Estimated by a model fitted to DFT

Ge$_2$ON$_2$(110) covered by TiGa$_3$(112) by ML-predicted r²SCAN+rVV10 (remark: this method failed a lab check: work of separation) -> work of separation W$_{sep}$ 2.22 J/m2